Learned estimates of DFT results (not first-principles results).

Ba6RuTe5 (space group C2/m) by ML-HSE → predicted band gap Eg 1.47 eV